Estimates for ideal, clean interfaces

ML-predicted r²SCAN+rVV10 run on Rb2O(110) [Fm-3m] on top of GaPO4(10-12) [P3_121] finished: work of separation per unit area = 1.03 J/m^2
ML-predicted r²SCAN+rVV10 run on AuSn(0001) [P6_3/mmc] on top of YGa2(10-11) [P6/mmm] finished: work of separation per unit area = 2.29 J/m^2
ML-predicted r²SCAN+rVV10 run on HfGeO4(112) covered by Co(0001) (remark: this method failed a lab check: a work of adhesion's change between two substrates) finished: interface separation energy = 1.9 J/m^2
ML-predicted r²SCAN+rVV10 run on Au(110) [Fm-3m] on top of IrGe4(10-10) [P3_121] finished: work of separation per unit area = 2.04 J/m^2
ML-predicted r²SCAN+rVV10 run on SrPd5(11-21) [P6/mmm] on top of AlF3(01-12) [R-3c] (remark: this method failed a lab check: work of separation) finished: work of separation per unit area = 0.63 J/m^2
ML-predicted r²SCAN+rVV10 run on Ag(100) [Fm-3m] on top of NbGa3(101) [I4/mmm] finished: work of separation per unit area = 2.18 J/m^2
ML-predicted r²SCAN+rVV10 run on Ho(10-10) [P6_3/mmc] on top of CoGe2(110) [Cmce] finished: work of separation per unit area = 3.7 J/m^2
ML-predicted r²SCAN+rVV10 run on Zr3AlN(021) [Cmcm] on top of Ta2Te3(20-1) [C2/m] finished: work of separation per unit area = 1.72 J/m^2
ML-predicted r²SCAN+rVV10 run on LiI(111) [Fm-3m] on top of K2Se3(110) [Cmc2_1] finished: work of separation per unit area = 0.36 J/m^2
ML-predicted r²SCAN+rVV10 run on Pnma P2O5(100) on Cmcm Al2TiO5(010) finished: work of separation per unit area = 0.27 J/m^2
ML-predicted r²SCAN+rVV10 run on Fddd RuAl2(101) on R-3c InF3(10-14) finished: work of separation per unit area = 2.2 J/m^2
ML-predicted r²SCAN+rVV10 run on SrCaSn(100) [Pnma] on top of MgTe2(100) [Pa-3] finished: work of separation per unit area = 1.97 J/m^2
ML-predicted r²SCAN+rVV10 run on Fm-3m Pb(100) on P63mc GaN(10-10) (remark: this method failed a lab check: work of separation) finished: work of separation per unit area = 0.95 J/m^2
ML-predicted r²SCAN+rVV10 run on Pt(100) [Fm-3m] on top of Na2Se(111) [Fm-3m] (remark: this method failed a lab check: work of separation) finished: work of separation per unit area = 1.07 J/m^2
ML-predicted r²SCAN+rVV10 run on W5Si3(101) [I4/mcm] on top of FeSe2(010) [Pnnm] (remark: this method failed a lab check: work of separation) finished: work of separation per unit area = 2.23 J/m^2
ML-predicted r²SCAN+rVV10 run on Nb(100) [Im-3m] on top of NiSi3P4(100) [I-42m] (remark: this method failed a lab check: work of separation) finished: work of separation per unit area = 4.21 J/m^2
ML-predicted r²SCAN+rVV10 run on Ti4O5(100) [I4/m] on top of Co(10-10) [P6_3/mmc] finished: work of separation per unit area = 3.65 J/m^2
ML-predicted r²SCAN+rVV10 run on TaB(101) covered by Na(110) (remark: this method has passed no lab check, and failed one on pairs that react) finished: interface separation energy = 1.37 J/m^2
ML-predicted r²SCAN+rVV10 run on TiTc(110) [Pm-3m] on top of ZrSi(001) [Cmcm] finished: work of separation per unit area = 3.79 J/m^2
ML-predicted r²SCAN+rVV10 run on BaCu2O2(001) [I4_1/amd] on top of PbTiO3(100) [P4mm] finished: work of separation per unit area = 2.48 J/m^2
ML-predicted r²SCAN+rVV10 run on NbN(100) [Fm-3m] on top of Ti2AlC(0001) [P6_3/mmc] finished: work of separation per unit area = 3.87 J/m^2
ML-predicted r²SCAN+rVV10 run on Hf5Al3N(10-10) [P6_3/mcm] on top of LaTaO4(100) [P2_1/c] (remark: this method failed a lab check: work of separation) finished: work of separation per unit area = 1.2 J/m^2
ML-predicted r²SCAN+rVV10 run on TbTe(100) [Fm-3m] on top of Nb3B4(001) [Immm] finished: work of separation per unit area = 2 J/m^2
ML-predicted r²SCAN+rVV10 run on HfZrO4(001) [P-1] [baddeleyite (001)] on top of CaS(100) [Fm-3m] finished: work of separation per unit area = 0.8 J/m^2
ML-predicted r²SCAN+rVV10 run on CrO2(100) [P4_2/mnm] on top of Zr2Si(101) [I4/mcm] finished: work of separation per unit area = 3.47 J/m^2
ML-predicted r²SCAN+rVV10 run on Pm-3m LaB6(111) on Fm-3m Rb2Se(111) (remark: this method failed a lab check: work of separation) finished: work of separation per unit area = 0.8 J/m^2
ML-predicted r²SCAN+rVV10 run on IrO2(101) [P4_2/mnm] on top of LaCuO2(11-20) [R-3m] (remark: this method failed a lab check: work of separation) finished: work of separation per unit area = 1.13 J/m^2
ML-predicted r²SCAN+rVV10 run on P63/mcm Hf5Si3(0001) on Cmcm BaZnOS(011) (remark: this method failed a lab check: work of separation) finished: work of separation per unit area = 1.99 J/m^2
ML-predicted r²SCAN+rVV10 run on Zn(0001) [P6_3/mmc] on top of Zr5Te4(110) [I4/m] finished: work of separation per unit area = 1.02 J/m^2
ML-predicted r²SCAN+rVV10 run on LuMg(110) [Pm-3m] on top of VTc(110) [Pm-3m] finished: work of separation per unit area = 3.58 J/m^2
ML-predicted r²SCAN+rVV10 run on R-3c Zr3O(0001) on P3221 SiO2(10-10) (remark: this method failed a lab check: work of separation) finished: work of separation per unit area = 3.78 J/m^2
ML-predicted r²SCAN+rVV10 run on ScRh3(100) [Pm-3m] on top of Sc2Si2O7(110) [C2/m] (remark: this method failed a lab check: work of separation) finished: work of separation per unit area = 1.46 J/m^2